According to ML-r2SCAN with HSE06's shift, amorphous Fe0.53Sb0.26Ge0.11Te0.1 (remark: a learned potential made the glass; this method failed a lab check) has a predicted optical band gap (Tauc) of 1.75 eV.
At the ML-r2SCAN on a learned potential's paths level, Mg diffusion via vacancies in BaMgO2 (space group P3_121, No. 152) (ion charge: 2, path: the easiest) shows a migration barrier of 2.15 eV.
At the ML-r2SCAN+rVV10 level, AlP(100) (F-43m) grown on BaSnO3(100) (Pm-3m) (remark: this method failed a lab check) shows a work of separation per unit area of 2.33 J m⁻².
According to ML-DFT-r2SCAN, the (112) CaH2N2O7 surface (space group C2/c, No. 15) (from the bulk band edges) has a VBM depth below vacuum of 7.89 eV.
At the ML-r2SCAN+rVV10 with HSE06 band edges level, PbSe(100) (Fm-3m) with a V3B2(100) (P4/mbm) overlayer (remark: this method failed a lab check) shows a Schottky barrier Φn of -0.12 eV.
At the ML-r2SCAN with HSE06's shift level, amorphous La0.96Mg0.04Ox (remark: a learned potential made the glass; this method failed a lab check) shows a predicted optical band gap (Tauc) of 4.85 eV.
At the ML-HSE06 + spin-orbit coupling level, AlxGa1−xSb (x = 0.375)/InxAl1−xSb (x = 0.0625) on GaSb(110) (remark: this method failed a lab check) shows a valence band step from In0.0625Al0.9375Sb to Al0.375Ga0.625Sb of 0.20 eV.
According to ML-DFT-r2SCAN, FeSi3 (space group P6_3/mcm, No. 193) has a bulk modulus B0 of 155 GPa.
At the ML-r2SCAN, quasi-harmonic to first order level, Fe3Ni4Ge2Ga2 (space group P3, No. 143) shows a r2SCAN-calculated average linear thermal expansivity at T = 300 K of 14.0 ppm/°C.
According to ML-r2SCAN with hybrid band edges, an amorphous Pr0.7Zr0.3ON0.43/WSe2 monolayer stack (remark: a learned potential made the glass; this method failed a lab check; 4f levels left out) has a CBO (Pr0.7Zr0.3O1N0.43 relative to WSe2) of 2.23 eV.
At the ML-r2SCAN with hybrid band edges level, amorphous Ge0.8Mg0.2O1.8 on GaN (remark: a learned potential made the glass; this method failed a lab check) shows a CBO (Ge0.8Mg0.2O1.8 relative to GaN) of 1.08 eV.
According to ML-DFT-r2SCAN, strontium chromate(VI) (space group Pnma, No. 62) has a predicted Eg of 3.05 eV.
At the ML-DFT-r2SCAN level, Mo0.51Nb0.34Ti0.15 glass (remark: a learned potential made the glass) shows a formation energy of 0.19 eV atom⁻¹.
According to ML-r2SCAN+rVV10 with HSE06 band edges, S on As's site in Sr4As2O (space group I4/mmm) (in the growth that favours it most) (remark: further charges may be stable) has a midgap formation energy of 0.05 eV.
According to ML-DFT-r2SCAN, the (-111) B8MnSc7O24 surface (space group P-1, No. 2) has a surface formation energy of 0.96 J m⁻².
At the ML-DFT-r2SCAN level, SrGa2F8 (space group Cm, No. 8) shows a hole effective mass of 10.8 m0.
According to ML-DFT-HSE06, the (110) Ca2MgTeO6 surface (space group Fm-3m, No. 225) (from the bulk band edges) has a VBM depth below vacuum of 7.69 eV.
According to ML-DFT-r2SCAN, the (110) lanthanum tristannide surface (space group Pm-3m, No. 221) has an electron work function of 3.83 eV.
According to ML-HSE06 + spin-orbit coupling, In0.3125Ga0.6875As0.4375P0.5625/In0.5Ga0.5As on GaAs(110) (remark: this method failed a lab check) has a conduction band step from In0.3125Ga0.6875As0.4375P0.5625 to In0.5Ga0.5As of -0.32 eV.
At the ML-r2SCAN with hybrid band edges level, an amorphous Mg2Al2O5/GaN stack (remark: a learned potential made the glass; this method failed a lab check) shows a CBO (Mg2Al2O5 relative to GaN) of 1.76 eV.
According to an ML model of a dielectric-dependent hybrid + spin-orbit coupling, BiGaO3/AgTaO3 on KNb0.5Sb0.5O3(001) (remark: this method failed a lab check) has a conduction band step from BiGaO3 to AgTaO3 of -0.02 eV.
According to ML-DFT-r2SCAN, Fe3PtO (space group Pm-3m, No. 221) has a predicted Eg of 0.00 eV.
According to ML-DFT-r2SCAN, ruthenium containing dissolved hydrogen at 700 kelvin has a free energy of grain boundary segregation of -0.49 eV.
At the ML-DFT-r2SCAN level, CaBi2O4 (space group P21) shows an electronic part of the relative permittivity at the r²SCAN level of 4.61.